Surrogate-model predictions

ML-estimated r2SCAN+rVV10 run on Sb(0001) deposited on SrSn2As2(0001) finished: interface separation energy = 0.6 J/m^2
ML-estimated r2SCAN+rVV10 run on HfW2(111) deposited on CoSi2(110) finished: interface separation energy = 4.8 J/m^2
ML-estimated r2SCAN+rVV10 run on Ta2C(0001) deposited on HfH2(112) finished: interface separation energy = 3.2 J/m^2
ML-estimated r2SCAN+rVV10 run on SiTe2(01-11) deposited on Bi4Se3(0001) finished: interface separation energy = 0.3 J/m^2
ML-estimated r2SCAN+rVV10 run on TiAlN2(110) [rock salt (100)] deposited on SiO2(100) (P41212) (remark: this method failed a lab check: work of separation) finished: interface separation energy = 2.3 J/m^2
ML-estimated r2SCAN+rVV10 run on TbAs(100) deposited on PdSi(101) finished: interface separation energy = 1.5 J/m^2
ML-estimated r2SCAN+rVV10 run on Ni3C(01-12) deposited on NaInS2(10-14) (remark: this method failed a lab check: work of separation) finished: interface separation energy = 1.7 J/m^2
ML-estimated r2SCAN+rVV10 run on Cu3Sn(021) deposited on HfB2(10-11) finished: interface separation energy = 2.8 J/m^2
ML-estimated r2SCAN+rVV10 run on GaAs(110) deposited on Sr2TiO4(001) finished: interface separation energy = 0.5 J/m^2
ML-estimated r2SCAN+rVV10 run on BaAg2(011) deposited on RbO(001) (remark: this method failed a lab check: work of separation) finished: interface separation energy = 0.3 J/m^2
ML-estimated r2SCAN+rVV10 run on SrTl(100) deposited on ZrSe3(001) (remark: this method failed a lab check: work of separation) finished: interface separation energy = 1.8 J/m^2
ML-estimated r2SCAN+rVV10 run on Pm-3m MgAg(100) on Pnma Pt2Ge3(001) finished: interface separation energy = 2.3 J/m^2
ML-estimated r2SCAN+rVV10 run on HgI2(001) deposited on CuGaTe2(110) finished: interface separation energy = 0.2 J/m^2
ML-estimated r2SCAN+rVV10 run on PbTe(110) deposited on KAuO2(011) finished: interface separation energy = 0.6 J/m^2
ML-estimated r2SCAN+rVV10 run on cubic SrZrO3(100) deposited on Ba2PbO4(001) finished: interface separation energy = 2.6 J/m^2
ML-estimated r2SCAN+rVV10 run on Y3TaO7(010) deposited on SrSb2O6(10-12) finished: interface separation energy = 1.4 J/m^2